Estimates for ideal, clean interfaces

Formula & Method & Work of separation [J/m²] \\
\hline
Pm-3m FeNi3 (100) on Pm-3m Ba3SnO (100) & ML-r2SCAN+rVV10 & 2.1 \\